# Machine-learning estimates for materials that may not exist (not calculations)

compound & space group & method & predicted band gap [eV] \\
\hline
Sr$_{15}$Ca$_{4}$Mg$_{12}$Ag$_{5}$ & Cmce & ML-r²SCAN+rVV10 & 0.00 \\